## DyTa3S6 in P6322, no. 182, dysprosium interstitial
ML-r2SCAN with HSE06 band edges results
remark: further charges may be stable; 4f levels left out
(0/+1) CTL above the VBM: 1.1 eV

## P-6m2 WC(10-10) on F-43m ZnS(110)
ML-r2SCAN+rVV10 with HSE06 band edges results
remark: this method failed a lab check
φ_Bn: 1.2 eV

## Ba3In2Ge3O12 in Ia-3d
ML-r2SCAN+rVV10 results
formation enthalpy: -2.4 eV/atom

## Sb3As in P3, no. 143
ML-r2SCAN+rVV10 results
bare plasma frequency ω_pl: 1.9 eV

## Li2SrO2 in P-3m1, no. 164
ML-r2SCAN results
ion-clamped dielectric constant: 3.1

## RhPdBi6 in C2/m, no. 12
ML-r2SCAN results
formation enthalpy: -0.1 eV/atom

## GdClF2 in Cmcm, no. 63
ML-r2SCAN results
conduction-band effective mass: 29 m₀

## MoMnTeS6 homobilayer
ML-r2SCAN+rVV10 results
remark: this method failed a lab check
interlayer separation energy: 0.33 J/m²